Machine-learning estimates for real and hypothetical materials (not simulated directly)

Crystal; Symmetry; Case; Functional; Remark; Result
HfMgAg2S4; I-4; Li_Mg, in the growth that favours it most; ML-r2SCAN with HSE06 band edges; further charges may be stable; E_form (E_F at midgap) 0.0 eV
amorphous As–Se (15 at.% As and 85 at.% Se); -; -; an ML model of a learned potential; -; dens. 4.1 g/cm³